Surrogate-model predictions

ML-r2SCAN+rVV10 gives hexagonal PtSn(10$\bar{1}$1) grown on hexagonal InGaO$_3$(0001) (remark: this method failed a lab check: work of separation) an ideal work of separation of 1.2 J/m2.
ML-r2SCAN+rVV10 gives cubic LaZn(111) grown on cubic Ir(111) an ideal work of separation of 3.62 J/m2.
ML-r2SCAN+rVV10 gives tetragonal Nb$_3$Si$_2$(100) grown on trigonal AgScSe$_2$(10$\bar{1}$4) (remark: this method failed a lab check: work of separation) an ideal work of separation of 2.07 J/m2.
ML-r2SCAN+rVV10 predicts that tetragonal BiOF(001) grown on orthorhombic MoO$_3$(100) has an ideal work of separation of 0.28 J/m2.
ML-r2SCAN+rVV10 gives bcc Na(110) grown on orthorhombic CaH$_2$(100) (remark: this method failed a lab check: work of separation) an ideal work of separation of 0.5 J/m2.
ML-r2SCAN+rVV10 predicts that monoclinic ZrTe$_3$(001) grown on hexagonal Zr$_5$Al$_3$C(10$\bar{1}$0) has an ideal work of separation of 1.5 J/m2.
ML-r2SCAN+rVV10 gives perovskite CaSnO$_3$(100) grown on double perovskite Ca$_3$WO$_6$(010) an ideal work of separation of 3 J/m2.
ML-r2SCAN+rVV10 predicts that GaSe(0001) (P6$_3$/mmc) grown on wurtz-kesterite Ag$_2$ZnSiS$_4$(010) has an ideal work of separation of 0.29 J/m2.
ML-r2SCAN+rVV10 gives tetragonal TaTe$_4$(100) grown on anti-Ruddlesden–Popper Ca$_4$Bi$_2$O(001) (remark: this method failed a lab check: work of separation) an ideal work of separation of 0.54 J/m2.
ML-r2SCAN+rVV10 gives I4/mmm ZrH2(101) on I41/amd Sn(101) an ideal work of separation of 1.72 J/m2.
ML-r2SCAN+rVV10 gives anti-ThCr2Si2-type Gd$_2$BiO$_2$(101) grown on hexagonal Ta$_2$AlC(0001) an ideal work of separation of 2.63 J/m2.
ML-r2SCAN+rVV10 gives α2-Ti$_3$Al(0001) grown on orthorhombic LaInO$_3$(110) (remark: this method failed a lab check: work of separation) an ideal work of separation of 3.42 J/m2.